Surrogate-model predictions for real and hypothetical materials (not simulated directly):

When a N-for-S substitution (NS) in BiRhS (P2₁3, no. 198) (Δμ at the growth limit of lowest defect ΔHf) is calculated with ML-r2SCAN with HSE06 band edges (remark: further charges may be stable), the formation energy with Fermi level in mid gap is 3.5 eV. When an Ir-for-B substitution (IrB) in CaAlO(BO₃) (Ccc2, no. 37) (Δμ at the growth limit of lowest defect ΔHf) is calculated with ML-r2SCAN with HSE06 band edges (remark: further charges may be stable), the formation energy with Fermi level in mid gap is 2.9 eV. We ran ML-r2SCAN with HSE06 band edges on a Ni-for-Ga substitution (NiGa) in Ca₅Ga₆O₁₄ (Cmc2₁, no. 36) (Δμ at the growth limit of lowest defect ΔHf) (remark: further charges may be stable) and found that its formation energy with Fermi level in mid gap is 0.9 eV. When As on Se's site in Zn2Al2Se5 (C2) is calculated with an ML model of the study of a defect (r2SCAN, against HSE06's band edges) (remark: further charges may be stable), the defect's formation energy in mid-gap, under the growth that favours it is 0.7 eV.